Estimated by a model fitted to DFT

Ni(001) bonded to scheelite-structured CaWO4(112) by ML-estimated r2SCAN+rVV10 (remark: this method failed a lab check: a work of adhesion's change between two substrates) -> work of separation W_sep 1.11 J/m^2
rhombohedral SrCN2(01-12) on an orthorhombic Sb2S3(100) substrate by ML-estimated r2SCAN+rVV10 -> work of separation W_sep 0.4 J/m^2